Task: estimate the ML-r2SCAN result for Y2In5Sn intermetallic (Pbam, no. 55).
Answer: plasma frequency 5.43 eV

Task: estimate the ML-r2SCAN result for potassium titanium selenide (KTi4Se8) (C2/m, no. 12).
Answer: shear modulus 15.5 GPa